Estimates, from a fitted model

For each compound: ML-estimated band gap [electronvolts]; ML-estimated formation enthalpy [eV/atom]
Ca3 La4 O15 S3 is 5.24 -2.99
Br24 Cs11 Tb3 Ti1 is 2.86 -2.02
NaInSiS4 is 3.34 -0.98
H6 Mn2 O6 Zn1 is 3.82 -1.42
Er2Si1.84Ti0.16O7 is 4.77 -3.57
Cd0.0986Zn0.8874Te0.755Sb0.259 is 1.55 -0.47
Cs2Pr2Sb2S8.55Te0.45 is 2.06 -1.26
Ge1 Se4 Te1 Zn3 is 1.80 -0.61
Mg2.55Cd0.45N2 is 2.56 -0.75
Ca1 Hg1 Te2 (space group Pmc21, No. 26) is 1.14 -0.94
I3 Pb2 Sb1 Se2 is 1.54 -0.42
O9 Se4 Si2 Tb4 Tm2 is 2.77 -3.19
Ca1.4Cu0.6Os2O7 is 0.26 -1.70
Fe0.95Co0.05H4Cl2O2 is 3.51 -1.11
Cs1 O3 P1 is 7.29 -2.58
Eu2 Rh1 Se3 Te2 Y1 is 0.60 -1.56